Estimates, from a fitted model

The ML-estimated elastic modulus shown by Ni4Sb1.4Sn10.6 is 100 gigapascals.
Zr2Cd (ML-estimated elastic modulus E: 77 GPa)